Estimates for ideal, clean interfaces

Crystal, Theory, Remark, Ideal work of separation [J/m²]
TlI(010) (Cmcm)/ZnSiO3(100) (C2/c) stack, estimated r2SCAN+rVV10, -, 1
YAg(111) (Pm-3m)/Ag3Sn(100) (Pmmn) stack, estimated r2SCAN+rVV10, -, 2.1
Pd2B(101) (Pnnm)/AlInN2(100) (Pmc2_1) [wurtzite (11-20)] stack, estimated r2SCAN+rVV10, this method failed a lab check: work of separation, 2.1
Cu6Sn5(100) (C2/c)/ScAl3(110) (Pm-3m) stack, estimated r2SCAN+rVV10, -, 2.3
P63/mmc Tb(10-10) on P63/mcm Ti5Si3(10-11), estimated r2SCAN+rVV10, -, 2.9
ZnS(10-10) (P6_3mc) [4H polytype]/MgSiAs2(101) (I-42d) stack, estimated r2SCAN+rVV10, -, 0.7
F-43m CdSe(110) on P-3m1 CaMg2N2(0001), estimated r2SCAN+rVV10, -, 0.7
As2Te3(100) (C2/m)/BaHfN2(001) (P4/nmm) stack, estimated r2SCAN+rVV10, -, 0.5